A fitted model's guesses for known or invented materials (not calculations).

ML-r2SCAN+rVV10 with HSE06 band edges run on Hf2TiS6 (space group C2/m), interstitial Ag, in the growth that favours it most (remark: further charges may be stable) finished: defect formation energy at mid-gap = -0.25 eV
ML-r2SCAN with HSE06 band edges run on Al4SnO7 (space group Pmn21), Mg on Al's site, in the growth that favours it most (remark: further charges may be stable) finished: defect formation energy at mid-gap = 1.00 eV
ML-r2SCAN with HSE06 band edges run on copper indium sulfide CuInS₂ (space group I-42d), La_In defect, defect formation energy minimized over growth conditions (remark: further charges may be stable) finished: defect formation energy at mid-gap = 1.29 eV
ML-r2SCAN with HSE06 band edges run on AgMg2TbS4 (space group I-42m), Tb vacancy, in the growth that favours it most (remark: further charges may be stable) finished: defect formation energy at mid-gap = 2.07 eV
ML-r2SCAN with HSE06 band edges run on Ga₂SiTe (space group I-42d), V_Si defect, defect formation energy minimized over growth conditions (remark: further charges may be stable) finished: defect formation energy at mid-gap = 1.58 eV
ML-r2SCAN+rVV10 with HSE06 band edges run on V₂O₃(SeO₃)₂ (space group P2₁/c), W_V defect, defect formation energy minimized over growth conditions (remark: further charges may be stable) finished: defect formation energy at mid-gap = -0.28 eV
ML-r2SCAN with HSE06 band edges run on Sr₅SeS₄ (space group C2/m), Li_Sr defect, defect formation energy minimized over growth conditions (remark: further charges may be stable) finished: defect formation energy at mid-gap = 0.45 eV
ML-r2SCAN with HSE06 band edges run on ZnSiP₂ (space group I-42d), Al_Si defect, defect formation energy minimized over growth conditions (remark: further charges may be stable) finished: defect formation energy at mid-gap = 0.15 eV
ML-r2SCAN with HSE06 band edges run on Pb(CO₃)₂ (space group Pa-3), Mg_C defect, defect formation energy minimized over growth conditions (remark: further charges may be stable) finished: defect formation energy at mid-gap = 3.50 eV
ML-r2SCAN with HSE06 band edges run on YB3O6 (space group Ibam), Ca on Y's site, in the growth that favours it most (remark: further charges may be stable) finished: defect formation energy at mid-gap = -0.47 eV
an ML model of the study of a defect (r2SCAN, against HSE06's band edges) run on Ag₃Ni₃P₂S₈ (space group P1), Pt_Ag defect (remark: further charges may be stable) finished: ΔEf of the defect at midgap under optimal growth conditions for its formation = 1.51 eV
ML-r2SCAN+rVV10 with HSE06 band edges run on cadmium zinc telluride CdZnTe₂ (space group I-42d), Ga_Zn defect, defect formation energy minimized over growth conditions (remark: further charges may be stable) finished: defect formation energy at mid-gap = 0.20 eV
ML-r2SCAN+rVV10 with HSE06 band edges run on AgIn₂AsSe₂ (space group I-4m2), Fe_In defect, defect formation energy minimized over growth conditions (remark: further charges may be stable) finished: defect formation energy at mid-gap = 0.93 eV
an ML model of the study of a defect (r2SCAN+rVV10, against HSE06's band edges) run on Zn₂TeSe (space group R3m), Ag_Zn defect (remark: further charges may be stable) finished: ΔEf of the defect at midgap under optimal growth conditions for its formation = 0.13 eV
ML-r2SCAN with HSE06 band edges run on Na₂WO₂F₄ (space group Pbcn), F_O defect, defect formation energy minimized over growth conditions (remark: further charges may be stable) finished: defect formation energy at mid-gap = -0.03 eV
ML-r2SCAN with HSE06 band edges run on MgSiO3 (space group C2/c), interstitial F, in the growth that favours it most (remark: further charges may be stable) finished: defect formation energy at mid-gap = 2.03 eV